# Approximate values from a learned model for real and hypothetical materials

- Sr<sub>2</sub>ScCr<sub>3</sub>Se<sub>8</sub> (space group #166): ML-r2SCAN+rVV10, quasi-harmonic to first order direction-averaged linear expansion coefficient α<sub>L</sub>(300 K) computed with the r2SCAN functional 7.6 ppm/K
- Y<sub>2</sub>Zr<sub>4</sub>Ga<sub>3</sub>N<sub>3</sub> (space group #119): ML-r2SCAN orientation-averaged linear expansion coefficient α(300 K) 8.2 ppm/K
- SrAlGe (space group P63/mmc): ML-r2SCAN orientation-averaged linear expansion coefficient α(300 K) 14.7 ppm/K
- Ca<sub>2</sub>Y<sub>4</sub>Ge<sub>3</sub>O<sub>12</sub> (space group #7): ML-r2SCAN orientation-averaged linear expansion coefficient α(300 K) 8.2 ppm/K
- Sc<sub>4</sub>Pt<sub>7</sub>Ge<sub>6</sub> (space group #229): ML-r2SCAN, quasi-harmonic to first order direction-averaged linear expansion coefficient α<sub>L</sub>(300 K) computed with the r2SCAN functional 11.7 ppm/K
- Ba2La2CrGe2O12 (space group P-1): ML-r2SCAN orientation-averaged linear expansion coefficient α(300 K) 10.8 ppm/K
- Sc2MnInC (space group P4/mmm): ML-r2SCAN orientation-averaged linear expansion coefficient α(300 K) 8.9 ppm/K
- Sc<sub>3</sub>CuO (space group #47): ML-r2SCAN, quasi-harmonic to first order direction-averaged linear expansion coefficient α<sub>L</sub>(300 K) computed with the r2SCAN functional 10.6 ppm/K
- Lu3Al2B5Ru3 (space group Cmmm): ML-r2SCAN, quasi-harmonic to first order direction-averaged linear expansion coefficient α<sub>L</sub>(300 K) computed with the r2SCAN functional 7.6 ppm/K
- EuOF (space group #13): ML-r2SCAN orientation-averaged linear expansion coefficient α(300 K) 10.6 ppm/K
- Sr3Y3Ni12Ge4Au4 (space group C2): ML-r2SCAN, quasi-harmonic to first order direction-averaged linear expansion coefficient α<sub>L</sub>(300 K) computed with the r2SCAN functional 13.6 ppm/K
- Ge<sub>2</sub>Ta<sub>2</sub>O<sub>9</sub> (space group #167): ML-r2SCAN+U orientation-averaged linear expansion coefficient α(300 K) 3.1 ppm/K
- ordered SnSe<sub>1.5</sub>S<sub>0.5</sub> (space group #123): ML-r2SCAN, quasi-harmonic to first order direction-averaged linear expansion coefficient α<sub>L</sub>(300 K) computed with the r2SCAN functional 12.9 ppm/K
- RhAlO3 (space group P63/m): ML-r2SCAN, quasi-harmonic to first order direction-averaged linear expansion coefficient α<sub>L</sub>(300 K) computed with the r2SCAN functional 3.6 ppm/K
- KBS<sub>2</sub>O<sub>8</sub> (space group #130): ML-r2SCAN, quasi-harmonic to first order direction-averaged linear expansion coefficient α<sub>L</sub>(300 K) computed with the r2SCAN functional 23.3 ppm/K
- Sc<sub>6</sub>Fe<sub>16</sub>Ge<sub>7</sub> (space group #225): ML-r2SCAN, quasi-harmonic to first order direction-averaged linear expansion coefficient α<sub>L</sub>(300 K) computed with the r2SCAN functional 9.9 ppm/K
- Y<sub>2</sub>ZnN (space group #79): ML-r2SCAN, quasi-harmonic to first order direction-averaged linear expansion coefficient α<sub>L</sub>(300 K) computed with the r2SCAN functional 10.8 ppm/K
- Y3Ti12Zn2Co3Ni13 (space group Pnma): ML-r2SCAN, quasi-harmonic to first order direction-averaged linear expansion coefficient α<sub>L</sub>(300 K) computed with the r2SCAN functional 10.2 ppm/K
- ScFeCu14 (space group Fm-3m): ML-r2SCAN orientation-averaged linear expansion coefficient α(300 K) 15.1 ppm/K
- HfAuP (space group #173): ML-r2SCAN, quasi-harmonic to first order direction-averaged linear expansion coefficient α<sub>L</sub>(300 K) computed with the r2SCAN functional 10.7 ppm/K
- YOs<sub>2</sub>Ga<sub>5</sub> (space group #71): ML-r2SCAN, quasi-harmonic to first order direction-averaged linear expansion coefficient α<sub>L</sub>(300 K) computed with the r2SCAN functional 10.3 ppm/K
- La<sub>8</sub>Mn<sub>3</sub>Ga<sub>26</sub>Rh<sub>3</sub> (space group #2): ML-r2SCAN, quasi-harmonic to first order direction-averaged linear expansion coefficient α<sub>L</sub>(300 K) computed with the r2SCAN functional 14.3 ppm/K
- Ti<sub>7</sub>VPd<sub>2</sub>C<sub>6</sub> (space group #160): ML-r2SCAN, quasi-harmonic to first order direction-averaged linear expansion coefficient α<sub>L</sub>(300 K) computed with the r2SCAN functional 7.0 ppm/K
- IrCdTlH6 (space group P4332): ML-r2SCAN orientation-averaged linear expansion coefficient α(300 K) 20.5 ppm/K